Machine-learning estimates, not calculations

Crystal; Functional; Remark; Work of separation [J/m²]
P213 CoSi(100) on I4/mmm TiH2(101); estimated r²SCAN+rVV10; -; 2.47
R-3m Ge4As2Te7(0001)/R-3m Ca2PI(0001); estimated r²SCAN+rVV10; -; 0.16
P6/mmm YB2(11-20)/Pnma Sn2S3(001); estimated r²SCAN+rVV10; this method failed a lab check: work of separation; 1.83
P-3m1 TiSe2(0001)/Cmcm TiSi2(010); estimated r²SCAN+rVV10; -; 1.56
Pm-3m TbHg(100)/R-3c Fe2O3(01-12); estimated r²SCAN+rVV10; this method failed a lab check: work of separation; 3.47
P63/mmc Zr(10-11) on Fm-3m NaCl(110); estimated r²SCAN+rVV10; this method failed a lab check: work of separation; 0.79
F-43m CdS(110)/I-42d CdSnAs2(110); estimated r²SCAN+rVV10; -; 1.13
P21/c LaTaO4(100)/R-3 ZnSnF6(01-12); estimated r²SCAN+rVV10; -; 0.65
P63/mcm Zr5Si3(0001)/I4/mmm La2O2Te(101); estimated r²SCAN+rVV10; this method failed a lab check: work of separation; 1.62
Fd-3m LaNi2(110)/P6/mmm LaCu2(10-11); estimated r²SCAN+rVV10; -; 2.35
R-3 MgTiO3(10-14)/I-42m NiSi3P4(102); estimated r²SCAN+rVV10; -; 0.97
P6/mmm YGa2(11-20)/P6222 TaGe2(10-11); estimated r²SCAN+rVV10; -; 2.45
Zn(0001) on a B-terminated ZrB2(0001) substrate; estimated r²SCAN+rVV10; this method has passed no lab check, and failed one on pairs that react; 2.57
Cmmm Ta5B6(010) on P4/nmm BaHBr(001); estimated r²SCAN+rVV10; this method failed a lab check: work of separation; 0.63
Fm-3m YPo(100) on Pm-3n Nb3Au(110); estimated r²SCAN+rVV10; -; 1.99
Fm-3m Ag(100)/P21212 Pd7Se4(010); estimated r²SCAN+rVV10; -; 1.96